Machine-learning estimates, not calculations

{"compound": "monoclinic HfO2", "system": "substitutional B on the Hf site complexed with Li in an interstitial position", "method": "estimated HSE06", "pairing energy (B_Hf²⁻ + Li_i⁺ ⇌ (B_Hf–Li_i)⁻, > 0 is attractive) [eV]": 1.9}
{"compound": "corundum (Al2O3)", "system": "substitutional Li on the Al site complexed with substitutional Li on the Al site", "method": "ML-predicted HSE06", "pairing energy (neutral pair from neutral constituents, > 0 is attractive) [eV]": 1.42}
{"compound": "cubic Y2O3", "space_group": "Ia-3", "system": "substitutional As on the Y site complexed with substitutional Si on the O site", "method": "ML-predicted HSE06", "pairing energy (As_Y⁻ + Si_O²⁻ ⇌ (As_Y–Si_O)³⁻, > 0 is attractive) [eV]": 2.09}
{"compound": "sinoite (Si2N2O)", "system": "substitutional As on the Si site complexed with substitutional B on the Si site", "method": "ML-predicted HSE06", "pairing energy (Fermi level at the valence band maximum, > 0 is attractive) [eV]": 0.04}
{"compound": "wurtzite GaN", "space_group": "P63mc", "system": "Na on Ga's site next to W on Ga's site", "method": "ML-HSE06", "pairing energy (neutral pair from neutral constituents, > 0 is attractive) [eV]": 5.2}
{"compound": "zinc-blende GaAs", "system": "substitutional B on the Ga site complexed with substitutional Li on the Ga site", "method": "ML-HSE06", "pairing energy (Fermi level at the conduction band minimum, > 0 is attractive) [eV]": 0.05}
{"compound": "4H-SiC", "system": "substitutional Ag on the C site complexed with substitutional F on the C site", "method": "ML-predicted HSE06", "pairing energy (Ag_C⁻ + F_C⁺ ⇌ (Ag_C–F_C)⁰, > 0 is attractive) [eV]": 2.87}
{"compound": "CuAu-I ordered InGaAs2", "space_group": "P-4m2", "system": "interstitial H next to interstitial N, an ordered alloy", "method": "surrogate HSE06", "pairing energy (neutral pair from neutral constituents, > 0 is attractive) [eV]": 1.69}